ML-r2SCAN+rVV10 gives Cl10 Eu1 Sr4 in I4/mmm a CBM effective mass of 0.73 m0.

ML-DFT-r2SCAN gives a dilute Cr impurity in face-centered cubic Al a solution energy referenced to the solute's elemental chemical potential of -0.38 eV.

ML-r2SCAN+rVV10 gives Ga3 O6 Rh1 in P3m1 a formation enthalpy of -1.81 eV/atom.

ML-r2SCAN+rVV10 gives Ca4 O1 Sb2 in I4/mmm a formation enthalpy of -1.88 eV/atom.

ML-r2SCAN+rVV10 predicts that amorphous Al0.49Ge0.36Ta0.15Ox (remark: a learned potential made the glass) has a ΔE_form of -2.59 eV/atom.

an ML model of a learned potential predicts that amorphous Si0.93La0.07Ox has a ρ of 2.45 g/cm³.

ML-DFT-r2SCAN predicts that a dilute Mn impurity in Zr in P63/mmc has a solution energy referenced to the solute's elemental chemical potential of 0.36 eV.

ML-r2SCAN+rVV10 predicts that amorphous Nb0.78Ti0.22Ox (remark: a learned potential made the glass) has a modulus of elasticity of 75 GPa.

ML-r2SCAN with HSE06 band edges gives a Cd-on-Li substitution in As3 Li1 Sn2 in Cc (remark: further charges may be stable) a donor level (+/0) above E_v of 0.79 eV.

ML-r2SCAN+rVV10 gives the rock-salt NdTe(100)/PbFCl-type LaSF(101) interface, coincidence cell 2 (remark: this method failed a lab check) a work of separation of 0.87 J m⁻².

ML-DFT-r2SCAN gives amorphous Co0.94B0.06 (remark: a learned potential made the glass) a ΔE_form of 0.10 eV/atom.

ML-r2SCAN+rVV10 predicts that K2Hf6O13 in C2/m has an estimated electronic band gap of 4.85 eV.